Approximate values: calculated results with some random noise added.

For a system consisting of the Cl-N pair (ClO–NO) in cubic copper(I) oxide (Pn$\bar{3}$m, cubic) (remark: Cl_O–N_O can rearrange into a lower defect), the approximate HSE06 complex binding energy for $\mathrm{Cl_{O}}^{+1}$ + $\mathrm{N_{O}}^{0}$ → ($\mathrm{Cl_{O}}$-$\mathrm{N_{O}}$)$^{+1}$ (positive = bound) is about 0.72 eV.
For the C-C pair (CN–CN) in sinoite (disilicon dinitride oxide), the approximate HSE06 complex binding energy for $\mathrm{C_{N}}^{-1}$ + $\mathrm{C_{N}}^{0}$ → ($\mathrm{C_{N}}$-$\mathrm{C_{N}}$)$^{-1}$ (positive = bound) is about 0.1 eV.
This section concerns Mg on In's site next to Sn on In's site in zinc-blende InP (F-43m), whose complex binding energy for p-type limit, E$_{F}$ = E$_{v}$ (positive = bound) in approximate HSE06 is about -0.13 eV.
Turning to the N-Y pair (NO–YZr) in monoclinic HZO (Pc, monoclinic, chemically ordered alloy), the approximate r2SCAN complex binding energy for $\mathrm{N_{O}}^{+1}$ + $\mathrm{Y_{Zr}}^{-1}$ → ($\mathrm{N_{O}}$-$\mathrm{Y_{Zr}}$)$^{0}$ (positive = bound) amounts to about 0.29 eV.
Note that the approximate r2SCAN complex binding energy for $\mathrm{Mg_{Si}}^{+1}$ + $\mathrm{F_{i}}^{+1}$ → ($\mathrm{Mg_{Si}}$-$\mathrm{F_{i}}$)$^{+2}$ (positive = bound) for the Mg-F pair ($\mathrm{Mg_{Si}}$–$\mathrm{F_{i}}$) in α-quartz silicon dioxide (remark: Mg_Si–F_i(+2) can rearrange into a lower defect; the host may rearrange around Mg_Si–F_i(+2); Mg_Si–F_i can rearrange into a lower defect; the host may rearrange around Mg_Si(+1); a lower state of Mg_Si(+1) may be missing; F_i(+1) can rearrange into a lower defect; F_i can rearrange into a lower defect) is 0.90 eV.
We consider La on Hf's site next to W on Hf's site in HfZrO4 (Pc, an ordered alloy), for which the approximate PBE0 complex binding energy for $\mathrm{La_{Hf}}^{-1}$ + $\mathrm{W_{Hf}}^{0}$ → ($\mathrm{La_{Hf}}$-$\mathrm{W_{Hf}}$)$^{-1}$ (positive = bound) is -0.4 eV.
